Surrogate-model predictions for real and hypothetical materials.

formula  symmetry  system  functional  remark  result
melt-quenched amorphous Si–B–N (9 at.% Si, 26 at.% B and 65 at.% N)  -  -  ML-DFT-r2SCAN  a learned potential made the glass  ⟨CN⟩ 4
triclinic RhSb7Te16F48  #2  -  ML-r2SCAN+rVV10 shifted to the HSE06 gap  -  threshold energy for direct absorption of 1 per micrometer 2.0 eV
monoclinic Sc3Co2Si4  #12  -  ML-DFT-r2SCAN  -  Fermi velocity v_F (rms) 2.7 ×10⁵ m/s
In0.1875Al0.5625Ga0.25P/In0.6875Ga0.3125As0.1875P0.8125 heterojunction on a (001) GaAs substrate  -  -  ML-HSE06 + SOC  -  predicted band gap of In0.6875Ga0.3125As0.1875P0.8125 1.4 eV
hexagonal Al2B5  #175  -  ML-DFT-r2SCAN  -  solar-weighted absorptance of an optically thick sample 48 %
YO(NO3)  Pcca  -  ML-r2SCAN+D4  -  volume 11 Å³/atom
orthorhombic Na2GeP2  #72  H_i, in the growth regime where the defect forms most readily  ML-r2SCAN with HSE06 band edges  further charges may be stable  formation energy E_f of the defect with charge -1 for a Fermi level at the top of the valence band 2.8 eV
tetragonal Ca2Ag3ZnGa4  #115  -  ML-DFT-r2SCAN  -  bulk modulus B 66 GPa
trigonal KBiMnCl6  #163  -  ML-r2SCAN+U shifted to the HSE06 gap  -  n(0) 1.8
EuRhIn4  Pmma  -  ML-DFT-r2SCAN  -  K/G 1.9
orthorhombic Pd2NiSi  #63  -  ML-DFT-r2SCAN  -  ρ·λ 12 ×10⁻¹⁶ Ω m²
La5As7O18  C2  -  ML-DFT-r2SCAN  -  c_V(298 K) 0.40 J/(g K)